Rough figures, taken from calculations and perturbed at random.

The predicted grain boundary segregation energy per defect for a Σ9(221) grain boundary in Cu with S for its roomy atom, using approximate r²SCAN (VASP, on a learned potential's structure, cutoff ev: 450, mesh ang: 32), is -0.21 eV.
For O on C's site next to a vacancy of C in C (Fd-3m), the association energy (neutral defects, energy cost of separating the pair) at the approximate HSE06 hybrid DFT level of theory is 5.30 eV.
Using approximate r2SCAN meta-GGA, we find that the grain boundary segregation free energy for H in hcp Co at 550 K is about 0.39 eV.
We consider MgBr2 on HfNBr (remark: this method failed a lab check: barrier for holes), for which the approximate r²SCAN+rVV10 with HSE06 band edges E_v(HfNBr) - E_v(MgBr2) is about 1.07 eV.
